Crystal & Space group & Theory & Result \\
\hline
Bi18PbW3O37 & P2_1 & ML-r²SCAN & high-frequency relative permittivity 5.44 \\
Zn2NiSbO6 & P2_1/m & ML-HSE06, on the structure from r2SCAN+U & high-frequency relative permittivity 5.92 \\
Mg3ScGaN4 & P-1 & ML-r²SCAN & r2SCAN high-frequency relative permittivity 5.42 \\
Ba2GeO4 & Pnma & ML-HSE & high-frequency relative permittivity 3.31 \\
Al4Zn3SiBi6As2 & P-1 & ML-r2SCANh & high-frequency relative permittivity 15.0 \\
Tb2ZrSe5 & Pnma & ML-r²SCAN & high-frequency relative permittivity 9.7 \\
NdY2Ta6N13 & Pnma & ML-r²SCAN & high-frequency relative permittivity 11.2 \\
Ta4W7S6O49 & R-3 & ML-r²SCAN & r2SCAN high-frequency relative permittivity 4.13 \\